Estimated by a model fitted to DFT

Compound & Theory & Remark & Work of separation W$_{sep}$ [J/m^2] \\
\hline
hexagonal MoS$_2$(0001) with a BaMoO$_3$(110) overlayer & ML-estimated r2SCAN+rVV10 & this method failed a lab check: work of separation & 0.5 \\
P4/nmm ZrSiSe(001) on Pnma GdAlO3(001) & ML-estimated r2SCAN+rVV10 & this method failed a lab check: work of separation & 0.48 \\
Sr(10$\bar{1}$1) with a ZrC(100) overlayer & ML-estimated r2SCAN+rVV10 & - & 1.44 \\
andalusite-structured Al$_2$SiO$_5$(101)/Mo(110) interface & ML-estimated r2SCAN+rVV10 & this method failed a lab check: a work of adhesion's change between two substrates & 1.41 \\